Estimates for ideal, clean interfaces

{"formula": "hexagonal Zr3Al3C5(0001)/monoclinic TaAs2(20-1)", "xc": "ML-r2SCAN+rVV10", "work of interfacial separation [J m⁻²]": 2.4}
{"formula": "cubic NaBr(100)/orthorhombic LaOS(201)", "xc": "ML-r2SCAN+rVV10", "work of interfacial separation [J m⁻²]": 0.5}